Calculated results with some random noise added

[approximate HSE06] monoclinic HfO2 (P21/c), Si on Hf's site next to interstitial H: transition level above valence band (+1/-1) = 2.99 eV
[approximate r2SCAN] corundum Al2O3 (R-3c, No. 167), interstitial Mo diffusion, charge state +3, unpaired electrons: 3 (remark: 1 of the search's elastic bands or relaxations gave no result, which could hide a lower path): migration barrier (along [0 0 1]) = 3.79 eV